Estimated by a model fitted to DFT

| compound | method | remark | work of separation (WoS) [J/m²] |
|---|---|---|---|
| TiSi (001) (Pnma) deposited on YMg (100) (Pm3̄m) | surrogate r2SCAN+rVV10 | - | 2.47 |
| P-3m1 Ba5Ta4O15(0001) on P-3m1 MgCl2(0001) | surrogate r2SCAN+rVV10 | - | 0.26 |
| MoSi₂ (001) (I4/mmm) deposited on WB (112) (I4₁/amd) | surrogate r2SCAN+rVV10 | - | 3.58 |
| R32 Ni3Se2(01-12) on R-3m KYS2(10-14) | surrogate r2SCAN+rVV10 | this method failed a lab check: work of separation | 0.42 |